At 300 K, Al$_{23}$Co$_{23}$Ni$_{54}$ has an ML-estimated C44 of 110 GPa.
EuCrRb$_3$I$_6$Cl$_2$ (room temperature) — ML-estimated C_44: 5.9 gigapascals
entry: Pd$_2$Hf | ML-estimated stiffness coefficient C44 | 65 GPa